According to ML-r²SCAN, Sr2PdGa4Sn3 [P-4m2] has a maximum plasma frequency of 4.7 eV.
At the ML-r2SCAN+rVV10 level, AsClS [P6₃mc] shows a density ρ of 3.2 g/cm^3.